Machine-learning estimates, not calculations

compound  theory  remark  interfacial work of separation [J/m^2]
P-62m Pd<sub>2</sub>Si(11-21) deposited on P6<sub>3</sub>/mmc Ta<sub>4</sub>AlC<sub>3</sub>(0001)  ML-predicted r2SCAN+rVV10  -  4
Fm-3m Cu(100) deposited on F-43m AgI(110)  ML-predicted r2SCAN+rVV10  this method failed a lab check: work of separation  1.1
Pnma Ca<sub>2</sub>Si(001) deposited on I4/mmm BaO<sub>2</sub>(001)  ML-predicted r2SCAN+rVV10  -  1
P4<sub>2</sub>/mnm Ti<sub>2</sub>N(210) deposited on Im-3m Mo(100)  ML-predicted r2SCAN+rVV10  -  4.6